Note: every value here is a machine-learned estimate of the named method's result; none was calculated or measured. Some random noise has been added.

The relaxed separation work (lower of the values for leaving the impurity on the film or on the substrate) for an overlayer of Fe(110) on BaO-ended BaTiO3(001) (cubic perovskite structure) with S at 2/3 monolayer coverage at the buried interface (remark: this method failed a lab check: a work of adhesion's change between two substrates), according to ML-estimated r2SCAN+rVV10, is about 0.4 J/m2.
In the case of In on a host lattice site in the interfacial region of TiAl2/Si(001) (remark: an idealized interface), the bulk-to-interface transfer energy (dopant energy at the best interface site minus that in the semiconductor) from ML-estimated r2SCAN is about -0.9 eV.
For the impurity-modified work of separation for the interface between Sn(100) and Fe2P-type Pd2Si(11-21) containing an amount of F equivalent to 0.83 ML (remark: not checked against measurements), the ML-estimated r2SCAN value is about 0.9 J/m².
We report the ML-estimated HSE06 pairwise binding energy for a single Nb atom replacing Ge next to B occupying one Ge site in germanium (remark: all defects neutral) as about 1.7 eV.
The short answer is that the ML-estimated r2SCAN bulk-to-interface segregation energy for the Ta_i defect placed at the TiOs-on-Si(111) interface (remark: an idealized interface) is about -2.88 eV.
At the ML-estimated r2SCAN level, the interfacial segregation energy for the Li_i defect at an interface site in the ScGa2/SiGe(001) stack (remark: an idealized interface) is -0.8 eV.
For a pair of adjacent defects in monolayer WS2 comprising one Ag atom adsorbed on the sheet and the W monovacancy (remark: all defects neutral), the binding energy at the ML-estimated HSE06 level of theory is about 2.9 eV.
ML-estimated HSE06 predicts the binding energy (energy released when two neutral defects form a neutral pair) for interstitial B adjacent to substitutional Cl on the As site in InGaAs2 to be about 0.9 eV.
The ML-estimated r2SCAN functional places the segregation energy (minimum dopant energy over interface sites minus its energy within the semiconductor) for C on the Ge sublattice sitting between the Cr film and the Ge(001) surface (remark: an idealized interface) at -1.5 eV.
If ML-estimated HSE06 is used for a pair of adjacent defects in TiO2 (P42/mnm) comprising interstitial Ru and C substituting for O (remark: all defects neutral), the resulting defect-pair binding energy is about 2.69 eV.
For Be on a host lattice site at the interface of TiAl on Si(111) (remark: an idealized interface), ML-estimated r2SCAN gives the interface segregation energy (referenced to the dopant inside the semiconductor, negative if the best interface site attracts it) as -1.9 eV.
Checked the ML-estimated HSE06 neutral complex binding energy for substitutional H and Mo at an interstitial site in adjacent positions in the silicon lattice and got about 2.6 eV.
The ML-estimated HSE06 data give the neutral binding energy (referenced to the two isolated neutral defects, positive if pairing is favoured) for interstitial W in the first coordination shell of a single P atom replacing Ge in GeO2 (P42/mnm) as 0.92 eV.
The ML-estimated HSE06 neutral binding energy (referenced to the two isolated neutral defects, positive if pairing is favoured) for the nearest-neighbour pair of substitutional Cr and an extra Co atom between lattice sites in silicon is 2.1 eV.
This section concerns rock salt-type ZrN(110) coated with Ni(111), with H at a coverage of 0.41 ML at the boundary (remark: not checked against measurements), whose work of adhesion (energy per area to part the interface into relaxed surfaces, leaving the impurity where the energy is lower) in ML-estimated r2SCAN is about 2.0 J/m2.
